Surrogate-model predictions for materials that may not exist (not calculations).

crystal  symmetry  method  result
KNaLiBr3  C2/m  ML-r2SCAN+rVV10  enthalpy of formation -1.81 eV atom⁻¹
(20-21)-oriented Hf6Ga2N surface  P-3m1, trigonal  ML-r2SCAN meta-GGA  work function φ 3.92 eV